# Neural-network predictions for materials that may not exist (not simulated directly)

| Compound | Space group | System | Functional | Impurity solution energy relative to its pure element [eV] |
|---|---|---|---|---|
| Sn | Im-3m, no. 229 | antimony dissolved at low concentration | ML-r2SCAN | 0.21 |